{"formula": "a-GaSi (atomic ratio Ga:Si = 63:37)", "xc": "ML-HSE06", "remark": "a learned potential made the glass", "predicted gap without tail states [eV]": 2.00}
{"formula": "amorphous As66Ge14Te20", "xc": "ML-r2SCAN with HSE06's shift", "remark": "a learned potential made the glass; this method failed a lab check", "predicted Tauc gap [eV]": 0.66}
{"formula": "Ba0.5Pb0.5SnO3/KTa0.5Nb0.5O3 on KNbO3(001)", "xc": "an ML model of a dielectric-dependent hybrid + spin-orbit coupling", "remark": "this method failed a lab check", "hole barrier from the first layer into the second [eV]": 0.23}
{"formula": "TiB₂/Si (111) contact", "xc": "ML-r²SCAN", "interface energy [J/m²]": 2.08}
{"formula": "Pnma SrCaSi(100) on Pnna BiTaO4(010)", "xc": "ML-r2SCAN+rVV10", "remark": "this method failed a lab check", "work of separation [J/m²]": 2.21}
{"formula": "CsLu2CuSe4", "sg": "Cmcm", "case": "(001) surface, from the bulk band edges", "xc": "ML-r2SCAN+rVV10", "ionization potential [eV]": 4.18}
{"formula": "PtGeSe (100)/Na₂Te (111) interface", "xc": "ML-r2SCAN+rVV10 with HSE06 band edges", "valence offset (film less substrate) [eV]": 0.78}
{"formula": "V₃Ru₄Si", "sg": "No. 229", "xc": "ML-r²SCAN", "shear modulus [GPa]": 112}
{"formula": "Tl₉Co₂Ge₃I₁₅Br₄", "sg": "No. 6", "xc": "ML-r2SCAN+U+rVV10", "bulk modulus [GPa]": 17.4}
{"formula": "TiAlV₄Tc₄Mo₆", "sg": "No. 123", "case": "(211) face", "xc": "ML-r²SCAN", "surface energy [J/m²]": 3.11}
{"formula": "junction between GaSb and InₓAl₁₋ₓP (x = 0.75), (001) orientation, at the in-plane lattice constant of InP₀.₆₈₇₅Sb₀.₃₁₂₅", "xc": "ML-HSE06 + spin-orbit coupling", "remark": "this method failed a lab check", "hole barrier from the first layer into the second [eV]": 0.90}
{"formula": "Sc₅Cu₂Al", "sg": "No. 140", "xc": "ML-r²SCAN", "bulk modulus [GPa]": 75}
{"formula": "Re3W on amorphous ZrO2 with 4.5 O/nm² between them", "xc": "ML-r²SCAN", "remark": "a learned potential made the glass; this method failed a lab check", "effective work function [eV]": 4.44}
{"formula": "melt-quenched amorphous Zn–Mg–In–Si–O (17.9 at.% Zn, 13 at.% Mg, 7.2 at.% In, 6.7 at.% Si and 55.2 at.% O)", "xc": "ML-r2SCAN+rVV10", "remark": "a learned potential made the glass", "formation energy [eV/atom]": -2.23}
{"formula": "Si (100)/BiFeO₃ (112̄0) junction", "xc": "ML-r2SCAN+rVV10", "remark": "this method failed a lab check", "work of separation [J/m²]": 2.52}
{"formula": "Mo₃W₂Au₁₀O₃₀", "sg": "No. 81", "xc": "ML-HSE06", "static dielectric constant": 6.8}
{"formula": "melt-quenched amorphous SiAsTe (atomic ratio Si:As:Te = 23:18:59)", "xc": "ML-r2SCAN+D3", "remark": "a learned potential made the glass", "formation energy [eV/atom]": 0.06}
{"formula": "Nb(110) on VN(001) (rock salt structure)", "xc": "ML-r2SCAN+rVV10", "remark": "this method failed a lab check", "work of separation [J/m²]": 3.03}
{"formula": "CaAg₃F₁₂", "sg": "No. 167", "case": "(112̄0) face", "xc": "ML-r²SCAN", "surface energy [J/m²]": 0.25}
{"formula": "Zr₃NiGe₃", "sg": "No. 93", "xc": "ML-r²SCAN", "predicted band gap [eV]": 0.00}
{"formula": "Mg₇Cu₃Ag₂Ge₆O₂₃", "sg": "No. 8", "xc": "ML-r²SCAN", "predicted band gap [eV]": 0.78}
{"formula": "melt-quenched amorphous GeTeS (atomic ratio Ge:Te:S = 20:13:67)", "xc": "ML-r2SCAN+D3", "remark": "a learned potential made the glass", "predicted gap without tail states [eV]": 1.89}
{"formula": "lithium borocarbide", "sg": "No. 194", "xc": "ML-r²SCAN", "remark": "without LO-TO splitting", "highest zone-center phonon frequency [cm⁻¹]": 1218}
{"formula": "Ge₂(SeO₃)₂(SeO₄)", "sg": "No. 15", "xc": "ML-r²SCAN", "mean linear thermal expansion at 300 K [ppm/K]": 8.6}
{"formula": "DyCo3Re2", "sg": "P6/mmm", "case": "(21-30) surface", "xc": "an ML model of the study of adsorption in HSE06+D4 (starting from r2SCAN's structures)", "adsorption energy of H by HSE06+D4 [eV]": -1.11}
{"formula": "Zn2SnSe", "sg": "P3m1", "case": "(01-12) surface", "xc": "ML-r2SCAN+rVV10", "surface energy [J/m²]": 0.47}
{"formula": "Co₃Os on a-HfSiO₄", "xc": "ML-r²SCAN", "remark": "a learned potential made the glass; this method failed a lab check", "effective work function [eV]": 4.54}
{"formula": "junction between InP and InₓAl₁₋ₓSb (x = 0.25), (001) orientation, at the in-plane lattice constant of In₀.₀₆₂₅Ga₀.₉₃₇₅As", "xc": "ML-HSE06 + spin-orbit coupling", "remark": "this method failed a lab check", "hole barrier from the first layer into the second [eV]": -1.18}
{"formula": "Ca(111) on Ga2O3(11−20) (corundum structure)", "xc": "ML-r2SCAN+rVV10 with HSE06 band edges", "electron barrier [eV]": 0.02}
{"formula": "Zr2BeCN", "sg": "R3m", "xc": "ML-r²SCAN", "resistivity at 300 K [μΩ cm]": 14.7}
{"formula": "PbF", "sg": "R-3m", "xc": "ML-r2SCAN+rVV10", "remark": "without LO-TO splitting", "highest zone-center phonon frequency [cm⁻¹]": 270}
{"formula": "VSiO", "sg": "No. 12", "case": "(311̄) face", "xc": "ML-r²SCAN", "work function [eV]": 4.02}